# Learned estimates of DFT results for known or invented materials (not calculations)

crystal, theory, mass density [g/cm³]
amorphous Si50Ti26Al24 oxynitride with 18% N, an ML model of a learned potential, 2.9
amorphous Si0.5Y0.5O1.209N0.361, an ML model of a learned potential, 4.1
amorphous 56MgO–33SrO–11SiO2 (mol%), an ML model of a learned potential, 3.5
amorphous Ge35Se65, an ML model of a learned potential, 4.1
amorphous Si0.69Y0.28Al0.03O1.123N0.481, an ML model of a learned potential, 3.4
amorphous Si0.88Mg0.12O1.04N0.56, an ML model of a learned potential, 2.6
amorphous Ge27Sb21Te52, an ML model of a learned potential, 5.8
amorphous Si0.72Ta0.16Hf0.12O1.062N0.679, an ML model of a learned potential, 4.1
amorphous Si43Al28Mg24Ti5 oxide, an ML model of a learned potential, 2.6
amorphous Sb27Ge20Se39Te14, an ML model of a learned potential, 5.2
amorphous 75.8SiO2–24.2Sc2O3 (mol%), an ML model of a learned potential, 2.7
amorphous Ge14Te86, an ML model of a learned potential, 5.5
amorphous As29Si18Se53, an ML model of a learned potential, 3.6
amorphous 58.2SiO2–25.5Al2O3–16.3La2O3 (mol%), an ML model of a learned potential, 3.5
amorphous As54Ge8Se34Te4, an ML model of a learned potential, 4.4
amorphous 75.4SiO2–14.3La2O3–10.3SrO (mol%), an ML model of a learned potential, 3.6
amorphous As22Sb5Se73, an ML model of a learned potential, 4.4
amorphous Si19As4Sb18Te36S23, an ML model of a learned potential, 4.1
amorphous As48Si6Te46, an ML model of a learned potential, 5.1
amorphous Al53Si42Sc5 oxide, an ML model of a learned potential, 2.6
amorphous 37Sc2O3–63SiO2 (mol%), an ML model of a learned potential, 3.1
amorphous Si0.74Sr0.17Ta0.09O1.037N0.559, an ML model of a learned potential, 3.5
amorphous As18Ga13Se55Te14, an ML model of a learned potential, 4.6
amorphous 66SiO2–34TiO2 (mol%), an ML model of a learned potential, 2.6
amorphous Ge15Si32Se34Te19, an ML model of a learned potential, 3.9
amorphous 83MgO–17Al2O3 (mol%), an ML model of a learned potential, 2.9
amorphous 68.3SiO2–24.2Al2O3–7.5TiO2 (mol%), an ML model of a learned potential, 2.4
amorphous Sn15Se8S77, an ML model of a learned potential, 2.7
amorphous As11Si5Se32Te52, an ML model of a learned potential, 5.0
amorphous As31Te18S51, an ML model of a learned potential, 3.6
amorphous 68.4SiO2–17.8La2O3–13.8Al2O3 (mol%), an ML model of a learned potential, 3.6
amorphous As20S80, an ML model of a learned potential, 2.4